Neural-network predictions for materials that may not exist.

ML-r²SCAN run on Ti3SC2 (No. 194) finished: average linear thermal expansion coefficient at 300 K = 7.2 ×10⁻⁶ K⁻¹
ML-r²SCAN run on Y6Ge2SbS3 (No. 12) finished: average linear thermal expansion coefficient at 300 K = 10.8 ×10⁻⁶ K⁻¹
ML-r2SCAN, quasi-harmonic to first order run on BaCaLa4Be2O10 (P21) finished: αV/3 at 300 K (r2SCAN) = 11.6 ×10⁻⁶ K⁻¹
ML-r²SCAN run on C6H7CdI2NO (No. 2) finished: average linear thermal expansion coefficient at 300 K = 21.8 ×10⁻⁶ K⁻¹
ML-r²SCAN run on FePd (P4/mmm) finished: average linear thermal expansion coefficient at 300 K = 14.1 ×10⁻⁶ K⁻¹
ML-r2SCAN+rVV10, quasi-harmonic to first order run on MgBeSe2 (Cmc21) finished: αV/3 at 300 K (r2SCAN) = 7.1 ×10⁻⁶ K⁻¹
ML-r2SCAN, quasi-harmonic to first order run on Mg4Zn (No. 87) finished: αV/3 at 300 K (r2SCAN) = 21.6 ×10⁻⁶ K⁻¹
ML-r2SCAN+rVV10, quasi-harmonic to first order run on Cu2InYTe4 (No. 82) finished: αV/3 at 300 K (r2SCAN) = 6.8 ×10⁻⁶ K⁻¹